A fitted model's guesses (not calculations).

Within ML-r2SCAN+rVV10, Sb₁₅Se₁₀Si₂₄Ta₃ (C222) is found to have a plasma frequency of 1.0 eV.